Estimated by a model fitted to DFT

| crystal | space group | system | theory | remark | result |
|---|---|---|---|---|---|
| beta-Ga2O3 | C2/m, monoclinic | defect pair of a substitutional Mo impurity at the Ga site and an O self-interstitial | estimated HSE06 hybrid DFT | - | pair binding energy for Mo_Ga¹⁺ + O_i⁰ ⇌ (Mo_Ga-O_i)¹⁺ (positive means attraction) 0.98 eV |
| wurtzite AlN | P6_3mc, hexagonal | interstitial Cr diffusion, q=+2 | ML-predicted HSE06 hybrid DFT | - | migration barrier 2.36 eV |
| WSe2 | P63/mmc | Hf migration by the interstitial mechanism, bulk 2H, charge +2 | ML-r2SCAN meta-GGA | - | migration barrier 1.74 eV |
| HfO2 | Pca2_1, orthorhombic | defect pair of a missing Hf atom and an O self-interstitial | ML-estimated HSE06 hybrid DFT | shallow levels aren't counted | (2-/4-) transition level above the valence band 2.31 eV |
| tetragonal SnO | P4/nmm, tetragonal | interstitial Nb diffusion, q=+5 | ML-predicted r2SCAN meta-GGA | - | migration barrier 1.33 eV |
| wurtzite GaN | P63mc | interstitial N next to interstitial vanadium (V, which isn't a vacancy) | ML-predicted HSE06 hybrid DFT | - | pair binding energy for neutral pair from neutral constituents (positive means attraction) 2.58 eV |
| wurtzite BeO | P6_3mc, hexagonal | defect pair of a substitutional S impurity at the O site and a substitutional S impurity at the O site | surrogate HSE06 hybrid DFT | shallow levels aren't counted | (1+/0) donor level above the valence band 1.97 eV |
| rock-salt MgO | Fm-3m, cubic | interstitial Cl diffusion, q=+1 | ML-HSE06 hybrid DFT | - | migration barrier 1.76 eV |
| ZrSiO4 | I4_1/amd, tetragonal | defect pair of a substitutional F impurity at the O site and a substitutional Li impurity at the Si site | ML-predicted HSE06 hybrid DFT | - | pair binding energy for F_O¹⁺ + Li_Si¹⁺ ⇌ (F_O-Li_Si)²⁺ (positive means attraction) 1.07 eV |
| diamond cubic Si | Fd-3m, cubic | defect pair of a Mn interstitial defect and a vanadium interstitial defect | ML-HSE06 hybrid DFT | - | pair binding energy for Mn_i¹⁺ + vanadium_i¹⁺ ⇌ (Mn_i-vanadium_i)²⁺ (positive means attraction) 0.64 eV |
| hcp Co | P6_3/mmc, hexagonal | diffusion of the Lu_Co-V_Co complex | ML-r2SCAN meta-GGA | - | migration barrier 1.25 eV |
| monoclinic ZrO2 | P21/c | Lu on Zr's site next to Nb on Zr's site | estimated HSE06 hybrid DFT | shallow levels aren't counted | (0/1-) acceptor level above the valence band 4.01 eV |
| zinc-blende CdTe | F-43m, cubic | interstitial Ti diffusion, q=+4 | surrogate r2SCAN meta-GGA | - | migration barrier 1.3 eV |
| wurtzite ZnO | P6_3mc, hexagonal | defect pair of a substitutional S impurity at the O site and a C interstitial defect | ML-estimated HSE06 hybrid DFT | shallow levels aren't counted | (2+/1+) double donor level above the valence band 1.24 eV |
| 4H-SiC | - | defect pair of a substitutional Hf impurity at the C site and a substitutional Sn impurity at the C site | ML-predicted HSE06 hybrid DFT | shallow levels aren't counted | (2+/1+) double donor level above the valence band 1.1 eV |
| rutile SnO2 | P42/mnm | Sb on Sn's site next to interstitial vanadium (V, which isn't a vacancy) | ML-predicted HSE06 hybrid DFT | - | pair binding energy for neutral pair from neutral constituents (positive means attraction) 0.17 eV |
| cubic GaAs | - | defect pair of a substitutional Sb impurity at the Ga site and a substitutional Se impurity at the As site | ML-estimated HSE06 hybrid DFT | - | pair binding energy for neutral pair from neutral constituents (positive means attraction) 0.12 eV |
| beta-Si3N4 | P6_3/m, hexagonal | defect pair of a substitutional In impurity at the Si site and a substitutional Mg impurity at the Si site | ML-predicted HSE06 hybrid DFT | shallow levels aren't counted | (1+/0) donor level above the valence band 0.16 eV |
| InGaZnO4 | P2/m | Fe on In's site next to interstitial Na, an ordered alloy | ML-HSE06 hybrid DFT | - | pair binding energy for EF = Ev + Eg/2 (positive means attraction) 0.1 eV |
| Ge | Fd-3m | Ta migration by the interstitial mechanism, diamond-cubic, charge +1 | ML-predicted r2SCAN meta-GGA | - | migration barrier 1.39 eV |
| cubic Y2O3 | - | defect pair of a substitutional Nb impurity at the Y site and a substitutional Zn impurity at the Y site | ML-HSE06 hybrid DFT | shallow levels aren't counted | (1+/0) donor level above the valence band 3.84 eV |
| α-quartz GeO2 | P3121 | Ca on Ge's site next to interstitial Fe | ML-HSE06 hybrid DFT | - | pair binding energy for neutral pair from neutral constituents (positive means attraction) 4.76 eV |
| alpha-quartz SiO2 | P3221 | K on Si's site next to Mg on Si's site | ML-HSE06 hybrid DFT | shallow levels aren't counted | (3-/5-) transition level above the valence band 5.32 eV |
| α-Al2O3 | R-3c, rhombohedral | defect pair of a substitutional Ba impurity at the Al site and a substitutional Fe impurity at the Al site | ML-HSE06 hybrid DFT | shallow levels aren't counted | (2-/3-) triple acceptor level above the valence band 7.86 eV |